ML-DD-RSH-CAM predicts that Cl vacancy in Mg5(BO3)3Cl in Pnma (remark: further charges may be stable) has a (+1/0) level's depth below the conduction band minimum of 3.2 eV. ML-r2SCAN+rVV10 with HSE06 band edges predicts that a vacant fluorine site in CaMgBiF in P4/nmm, No. 129 (remark: further charges may be stable) has a (+1/0) level's depth below the conduction band minimum of 0.4 eV. ML-r2SCAN with HSE06 band edges gives Ni on Cu's site in CuInSeS in Cc (remark: further charges may be stable) a (+1/0) level's depth below the conduction band minimum of 0.3 eV. ML-DD-RSH-CAM gives a substitutional chromium impurity at the copper site in Cu2CdSiTe4 in I-42m, No. 121 (remark: further charges may be stable) a (+1/0) level's depth below the conduction band minimum of 0.9 eV.